Rb₃AuSn₄ (No. 59); ML-r2SCAN; isotopically pure average lattice thermal conductivity at room temperature (r2SCAN, BTE): 0.49 W/(m K)
LiLa₂O₄ (No. 130), at a temperature of 300 K; ML-r2SCAN; lattice thermal conductivity κ_pure of isotopically pure material: 3.7 W/(m K)
Ca(SH)I (No. 186), temperature: 300; ML-r2SCAN+rVV10; isotopically pure average lattice thermal conductivity at room temperature (r2SCAN, BTE): 1.78 W/(m K)
HfTi3O8 (P21), at 300 K; ML-r2SCAN; lattice thermal conductivity κ_pure of isotopically pure material: 3.7 W/(m K)
AgAuGa₂Te₄ (No. 82), temperature: 300; ML-r2SCAN+rVV10; isotopically pure average lattice thermal conductivity at room temperature (r2SCAN, BTE): 0.53 W/(m K)
Ce₃CdFeTe₇ (No. 173), at a temperature of 300 K; ML-r2SCAN; lattice thermal conductivity κ_pure of isotopically pure material: 0.59 W/(m K)
Ru₄GeSi₃ (No. 146), at a temperature of 300 K; ML-r2SCAN; lattice thermal conductivity κ_pure of isotopically pure material: 10.9 W/(m K)
MgTi₁₁Tl₄Cu₆O₂₅ (No. 2), at a temperature of 300 K; ML-r2SCAN+U; lattice thermal conductivity κ_pure of isotopically pure material: 1.94 W/(m K)
MgCoFe₄O₈ (No. 160), at a temperature of 300 K; ML-r2SCAN+U; lattice thermal conductivity κ_pure of isotopically pure material: 18.2 W/(m K)
NbBr₄ (niobium tetrabromide) (No. 36); ML-r2SCAN+rVV10; isotopically pure average lattice thermal conductivity at room temperature (r2SCAN, BTE): 1.47 W/(m K)
CaNdAlO₄ (No. 62), at a temperature of 300 K; ML-r2SCAN; lattice thermal conductivity κ_pure of isotopically pure material: 6.4 W/(m K)
La₄SbO₄I (No. 12), temperature: 300; ML-r2SCAN; isotopically pure average lattice thermal conductivity at room temperature (r2SCAN, BTE): 2.86 W/(m K)
SiTaReS₆ (No. 1), temperature: 300; ML-r2SCAN+rVV10; isotopically pure average lattice thermal conductivity at room temperature (r2SCAN, BTE): 22.2 W/(m K)
SrSbSe₂F (No. 2), at a temperature of 300 K; ML-r2SCAN+rVV10; lattice thermal conductivity κ_pure of isotopically pure material: 1.31 W/(m K)
In₇AlAs₈ (No. 18), at a temperature of 300 K; ML-r2SCAN+rVV10; lattice thermal conductivity κ_pure of isotopically pure material: 13.4 W/(m K)
Zr₂Si₃GeO₁₂ (No. 35); ML-r2SCAN; isotopically pure average lattice thermal conductivity at room temperature (r2SCAN, BTE): 11.1 W/(m K)
Cs₂KAsTe₃ (No. 15), temperature: 300; ML-r2SCAN+rVV10; isotopically pure average lattice thermal conductivity at room temperature (r2SCAN, BTE): 0.283 W/(m K)
CaClI (No. 129), at a temperature of 300 K; ML-r2SCAN+rVV10; lattice thermal conductivity κ_pure of isotopically pure material: 1.84 W/(m K)
Ba₃Ca₃Zn₄O₁₀ (No. 19), at a temperature of 300 K; ML-r2SCAN; lattice thermal conductivity κ_pure of isotopically pure material: 1.78 W/(m K)
Rb₂ZnS₂ (No. 72), at a temperature of 300 K; ML-r2SCAN+rVV10; lattice thermal conductivity κ_pure of isotopically pure material: 1.43 W/(m K)
RbNa₂P (No. 59), temperature: 300; ML-r2SCAN+rVV10; isotopically pure average lattice thermal conductivity at room temperature (r2SCAN, BTE): 1.24 W/(m K)
Mg15Se4S8O3 (P21/m); ML-r2SCAN; isotopically pure average lattice thermal conductivity at room temperature (r2SCAN, BTE): 2.92 W/(m K)
MgSe₃ (No. 11), at a temperature of 300 K; ML-r2SCAN+rVV10; lattice thermal conductivity κ_pure of isotopically pure material: 2.18 W/(m K)
Ba4ZrO6 (R-3c); ML-r2SCAN; isotopically pure average lattice thermal conductivity at room temperature (r2SCAN, BTE): 2.08 W/(m K)
MgCoTe₂ (No. 115), temperature: 300; ML-r2SCAN+rVV10; isotopically pure average lattice thermal conductivity at room temperature (r2SCAN, BTE): 13.0 W/(m K)
Sc₂TiO₅ (No. 7), at a temperature of 300 K; ML-r2SCAN; lattice thermal conductivity κ_pure of isotopically pure material: 7.0 W/(m K)
NaSrAs (No. 189), at a temperature of 300 K; ML-r2SCAN+rVV10; lattice thermal conductivity κ_pure of isotopically pure material: 2.88 W/(m K)
Ca2SbBr (R-3m), at 300 K; ML-r2SCAN+rVV10; lattice thermal conductivity κ_pure of isotopically pure material: 1.33 W/(m K)
NaSr3SiS3 (I-43m), at 300 K; ML-r2SCAN+rVV10; lattice thermal conductivity κ_pure of isotopically pure material: 3.14 W/(m K)
BaCa3Th2Zr2Se12 (Fdd2); ML-r2SCAN; isotopically pure average lattice thermal conductivity at room temperature (r2SCAN, BTE): 0.83 W/(m K)
Rb₂Pt₃S₄ (No. 69), at a temperature of 300 K; ML-r2SCAN+rVV10; lattice thermal conductivity κ_pure of isotopically pure material: 2.62 W/(m K)
BeTeO₄ (No. 60); ML-r2SCAN; isotopically pure average lattice thermal conductivity at room temperature (r2SCAN, BTE): 20.4 W/(m K)